Estimated by a model fitted to DFT

trigonal CaIr2P2(0001) covered by rhombohedral SrUO4(01-12) / ML-estimated r2SCAN+rVV10 / work of separation 1.2 J/m²
trigonal CaCd2P2(0001) covered by tetragonal ZrS(001) / ML-estimated r2SCAN+rVV10 (remark: this method failed a lab check: work of separation) / work of separation 0.6 J/m²
orthorhombic InGaN2(100) [wurtzite (11-20)] covered by cubic InP(110) / ML-estimated r2SCAN+rVV10 / work of separation 1.5 J/m²
β-BiF3(010) covered by tetragonal Ta4N5(001) / ML-estimated r2SCAN+rVV10 (remark: this method failed a lab check: work of separation) / work of separation 1.7 J/m²
Fm-3m La(100) on Pm-3m LuMg(100) / ML-estimated r2SCAN+rVV10 / work of separation 2.3 J/m²
cubic BAs(111)A covered by ε-GaSe(0001) / ML-estimated r2SCAN+rVV10 / work of separation 0.3 J/m²
rhombohedral SrCN2(01-12) covered by tetragonal TiSb2(110) / ML-estimated r2SCAN+rVV10 (remark: this method failed a lab check: work of separation) / work of separation 0.5 J/m²
wurtz-stannite Cu2MgSiSe4(010) covered by tetragonal Hf2Si(101) / ML-estimated r2SCAN+rVV10 (remark: this method failed a lab check: work of separation) / work of separation 1.9 J/m²
full-Heusler Co2MnAl(110) covered by hexagonal Zr5Ge3(10-10) / ML-estimated r2SCAN+rVV10 / work of separation 3.7 J/m²
C2/m NbAs2(10-1) on Im-3m Mo(110) / ML-estimated r2SCAN+rVV10 / work of separation 3.1 J/m²
hexagonal YCu5(11-21) covered by body-centered cubic V(110) / ML-estimated r2SCAN+rVV10 / work of separation 3.6 J/m²
cubic PtSn2(111) covered by cubic ZrN(100) / ML-estimated r2SCAN+rVV10 / work of separation 1.4 J/m²